Properties predicted by machine learning for possibly hypothetical materials (not calculations)

the orthorhombic CaZrO$_{3}$(010)/orthorhombic LaOS(201) heterojunction was studied in ML-r2SCAN+rVV10 with HSE06 band edges, where its valence-band offset (CaZrO$_{3}$ minus LaOS) equals -2.7 eV. Within ML-r2SCAN+rVV10, the francium potassium sodium selenide Fr$_{4}$KNa$_{3}$Se$_{4}$ in P4/nmm (remark: without LO-TO splitting) is found to have a maximum zone-center phonon frequency (no LO-TO splitting) of 191 cm^-1. Within ML-r2SCAN+rVV10, a-Sr$_{51}$O$_{45.1}$N$_{3.9}$ (remark: a learned potential made the glass) is found to have a Young's modulus of 50 GPa. Within ML-r2SCAN, largely disordered LaNb/a-ZrO$_{2}$ (remark: a learned potential made the glass; this method failed a lab check) is found to have an effective work function (EWF) of 3.5 eV.